Approximate values from a learned model for materials that may not exist (not calculations)

With ML-r²SCAN+rVV10 with HSE06 band edges, we obtain for Cu3AsS4(110) (Pmn21) with a MgF2(101) (P42/mnm) overlayer a valence band lineup (MgF2 measured from Cu3AsS4) of -5.13 eV. Calculations on Ca4Sb2O(001) (I4/mmm) with a Cu2ZnGeTe4(100) (I-4) overlayer with ML-r²SCAN+rVV10 with HSE06 band edges yield a valence band lineup (Cu2ZnGeTe4 measured from Ca4Sb2O) of -0.03 eV. Calculations on CuGaS2(101) (I-42d) with a PbS(100) (Fm-3m) overlayer with ML-r²SCAN+rVV10 with HSE06 band edges yield a valence band lineup (PbS measured from CuGaS2) of 0.48 eV. With ML-r²SCAN+rVV10 with HSE06 band edges, we obtain for Fm-3m NaBr(100) on I4/mcm SrS2(112) a valence band lineup (NaBr measured from SrS2) of -2.79 eV. Calculations on AgSbF6(110) (Ia-3) with a La2TiO5(001) (Pnma) overlayer with ML-r²SCAN+rVV10 with HSE06 band edges yield a valence band lineup (La2TiO5 measured from AgSbF6) of 0.71 eV. Calculations on MgAl2Se4(0001) (R-3m) with an InGaAs2(100) (P-4m2) [zincblende (110)] overlayer with ML-r²SCAN+rVV10 with HSE06 band edges yield a valence band lineup (InGaAs2 measured from MgAl2Se4) of 0.52 eV. Calculations on InGaO3(10-12) (P63/mmc) with a ZnGa2Te4(100) (I-4) overlayer with ML-r²SCAN+rVV10 with HSE06 band edges yield a valence band lineup (ZnGa2Te4 measured from InGaO3) of 3.07 eV. With ML-r²SCAN+rVV10 with HSE06 band edges, we obtain for Si3N4(10-10) (P31c) with a CaTiO3(010) (Pnma) overlayer a valence band lineup (CaTiO3 measured from Si3N4) of -1.56 eV.